Rough figures, taken from calculations and perturbed at random

Within approximate HSE06, the Al_Ga–Ca_Ga center in wurtzite gallium nitride (P6_3mc) is found to have a binding energy (positive if they attract) (Al_Ga(0) + Ca_Ga(0) → Al_Ga–Ca_Ga(0)) of 0.2 eV. Within approximate HSE06, B on C's site next to interstitial C in 4H-SiC (P63mc) (remark: B_C–C_i(+1) has rearranged away from the named sites) is found to have a binding energy (positive if they attract) (Fermi level at mid-gap) of 3.16 eV. Within approximate HSE06, C on O's site next to Zr on Hf's site in HfO2 (Pca21) is found to have a binding energy (positive if they attract) (between neutral defects) of 0.15 eV. Within approximate HSE06, the Be_Ga–C_As center in zinc-blende gallium arsenide (F-43m) is found to have a binding energy (positive if they attract) (between neutral defects) of -1.11 eV. The F_S–Re_Mo center in molybdenite (molybdenum disulphide) (P6_3/mmc) was studied in approximate HSE06 (remark: the donor level of Re_Mo is probably too deep), where its binding energy (positive if they attract) (F_S(0) + Re_Mo(+1) → F_S–Re_Mo(+1)) equals -0.04 eV. The Nb_Sn–v_Sn center in tetragonal rutile tin dioxide was studied in approximate HSE06 (remark: Nb_Sn–v_Sn can rearrange into a lower defect; v_Sn(-4) may not be converged; v_Sn can rearrange into a lower defect), where its binding energy (positive if they attract) (Nb_Sn(+1) + v_Sn(-4) → Nb_Sn–v_Sn(-3)) equals 3.62 eV. The C_O–F_O center in ordered Hf0.5Zr0.5O2 (Pc) (an ordered alloy) was studied in approximate HSE06 (remark: the host may rearrange around C_O–F_O(+5); the host may rearrange around C_O(+4)), where its binding energy (positive if they attract) (C_O(+4) + F_O(+1) → C_O–F_O(+5)) equals -0.12 eV. The N_O–Zr_Si center in alpha-quartz silica (P3_221) was studied in approximate HSE06, where its binding energy (positive if they attract) (between neutral defects) equals -0.28 eV. The Sb_Ge–H_i center in rutile germania (P4_2/mnm) was studied in approximate HSE06, where its binding energy (positive if they attract) (between neutral defects) equals -0.95 eV. The As_C–Mg_C center in diamond (carbon) was studied in approximate HSE06, where its binding energy (positive if they attract) (Fermi level at the valence band's top) equals 1.49 eV. A vacancy of Al next to interstitial H in α-Al2O3 (R-3c) was studied in approximate HSE06 (remark: v_Al can rearrange into a lower defect), where its binding energy (positive if they attract) (between neutral defects) equals 6.95 eV. Within approximate HSE06, the Mo_W–v_W center in 2H-tungsten diselenide is found to have a binding energy (positive if they attract) (Mo_W(0) + v_W(-2) → Mo_W–v_W(-2)) of -0.37 eV. The Mo_In–Zr_In center in cubic indium(III) oxide was studied in approximate HSE06, where its binding energy (positive if they attract) (Mo_In(+1) + Zr_In(+1) → Mo_In–Zr_In(+2)) equals -0.34 eV. Within approximate HSE06, the F_O–Ge_Zr center in baddeleyite (zirconium dioxide) is found to have a binding energy (positive if they attract) (Fermi level at the conduction band's bottom) of 0.75 eV. Within approximate HSE06, the Ca_Y–v_Y center in cubic yttria (Ia-3) (remark: Ca_Y–v_Y(+2) can rearrange into a lower defect; the host may rearrange around Ca_Y–v_Y(+2); the host may rearrange around Ca_Y(+1); the host may rearrange around v_Y(+2); a lower state of v_Y(+2) may be missing) is found to have a binding energy (positive if they attract) (Fermi level at the host's own trapped hole's level) of 0.1 eV. The As_Si–Cl_i center in c-silicon was studied in approximate HSE06, where its binding energy (positive if they attract) (As_Si(+1) + Cl_i(0) + e⁻ → As_Si–Cl_i(0)) equals 1.03 eV.